Approximate values: calculated results with some random noise added.

According to approximate r2SCAN+rVV10 with HSE06 band edges, the conduction band step from YAlO$_3$ to PbS for Fm-3m PbS(110) on Pnma YAlO3(100) equals -3.46 eV.
The approximate r2SCAN (Ansatz, grain ang: 14, mesh ang: 48, relaxed ang: 10) result for the segregation energy per defect of a Σ11(113) CSL boundary in Co with N occupying interstice 1 in a 2-fold enlarged cell is about -0.60 eV.
Checked the approximate r²SCAN band offset shift (Ge − Si) for C_Ge or C_Si at the Ge/Si(001) interface (at a coverage of 0.84 × 10¹⁴ atoms cm⁻²) and got about 0.02 eV.
For the Schottky barrier height for electrons for Pm-3m Ni3Si(110) on R-3m CuAlO2(01-12) (remark: this method failed a lab check: a barrier's change between two metals on one substrate), the approximate r2SCAN+rVV10 with HSE06 band edges value is 1.66 eV.
With the approximate r²SCAN functional, the transition level ε(+3/+4) measured from the VBM for the complex formed by an Al substitutional on Hf and a N substitutional on O in monoclinic HfO$_2$ (remark: Al_Hf–N_O(+4) has rearranged away from the named sites) works out to -0.06 eV.
The entry for the complex formed by an In substitutional on Sn and a K substitutional on Sn in romarchite (SnO) records the approximate HSE06 metastable transition level ε(-2/-1) measured down from the CBM as -0.2 eV.
